According to ML-DD-RSH-CAM, a vacancy on the O sublattice (VO) in La$_{2}$ScAlO$_{6}$ [P2$_{1}$/c] (remark: further charges may be stable) has a (0/+) level relative to the valence band maximum of 4.84 eV. According to ML-r2SCAN+rVV10 with HSE06 band edges, a vacancy on the Se sublattice (VSe) in CsInZnSe$_{3}$ [Cmcm] (remark: further charges may be stable) has a (0/+) level relative to the valence band maximum of 1.28 eV. At the ML-r2SCAN+rVV10 with HSE06 band edges level, a Ge dopant on a Mg site (GeMg) in BaMg$_{2}$Sb$_{2}$ [P$\bar{3}$m1] (remark: further charges may be stable) shows a (0/+) level relative to the valence band maximum of 0.57 eV. At the ML-HSE06 hybrid DFT level, interstitial O ($\mathrm{O_{i}}$) in C$_{4}$H$_{6}$N$_{6}$O$_{5}$ [P2$_{1}$] (remark: further charges may be stable) shows a (0/+) level relative to the valence band maximum of 0.74 eV. According to ML-r2SCAN with HSE06 band edges, a F dopant on a Te site (FTe) in LaAgTeS [R$\bar{3}$m] (remark: further charges may be stable) has a (0/+) level relative to the valence band maximum of 1.50 eV. At the ML-r2SCAN with HSE06 band edges level, B vacancy in B4N [R-3m] (remark: further charges may be stable) shows a (0/+) level relative to the valence band maximum of 0.47 eV. According to ML-r2SCAN with HSE06 band edges, a Si dopant on an Al site (SiAl) in Al$_{8}$SbAs$_{7}$ [F$\bar{4}$3m] (remark: further charges may be stable) has a (0/+) level relative to the valence band maximum of 1.58 eV. At the ML-HSE06 hybrid DFT level, a S-on-Li antisite defect (SLi) in Li$_{8}$PuZrS$_{8}$ [P1] (remark: further charges may be stable) shows a (0/+) level relative to the valence band maximum of 1.10 eV. According to ML-r2SCAN with HSE06 band edges, an Al dopant on a Zr site (AlZr) in ZrGe$_{2}$O$_{6}$ [C2/c] (remark: further charges may be stable) has a (0/+) level relative to the valence band maximum of 1.34 eV. According to ML-HSE06 hybrid DFT, Cu at an interstitial site ($\mathrm{Cu_{i}}$) in Lu$_{2}$ZnTiO$_{6}$ [P2$_{1}$/c] (remark: further charges may be stable) has a (0/+) level relative to the valence band maximum of 3.94 eV. According to ML-DD-RSH-CAM, a C dopant on an O site (CO) in AlO [I4/mmm] (remark: further charges may be stable) has a (0/+) level relative to the valence band maximum of 1.33 eV. At the ML-HSE06 hybrid DFT level, a N dopant on a S site (NS) in HgIn$_{4}$As$_{4}$S [Pm] (remark: further charges may be stable) shows a (0/+) level relative to the valence band maximum of 0.01 eV. At the ML-r2SCAN with HSE06 band edges level, a Te dopant on a Sn site (TeSn) in TiRhSn [Cm] (remark: further charges may be stable) shows a (0/+) level relative to the valence band maximum of 0.82 eV. At the ML-HSE06 hybrid DFT level, Si on Al's site in CaAlF5 [C2/c] (remark: further charges may be stable) shows a (0/+) level relative to the valence band maximum of 7.74 eV. At the ML-DD-RSH-CAM level, a vacancy on the N sublattice (VN) in GeGa$_{3}$ON$_{3}$ [P1] (remark: further charges may be stable) shows a (0/+) level relative to the valence band maximum of 2.28 eV. According to ML-HSE06 hybrid DFT, a Dy dopant on a Mg site (DyMg) in BaMgZnP$_{2}$ [Pnma] (remark: further charges may be stable; 4f levels left out) has a (0/+) level relative to the valence band maximum of 1.23 eV.